Surrogate-model predictions

{"formula": "tetragonal MnPd(101) on a C49 ZrSi2(021) substrate", "xc": "estimated r²SCAN+rVV10", "work per unit area to separate the interface into two free surfaces [J m-2]": 3.1}